{"formula": "Cu3NbS4", "sg": "P-43m", "xc": "ML-r2SCAN meta-GGA", "electronic part of the relative permittivity at the r²SCAN level": 6.1}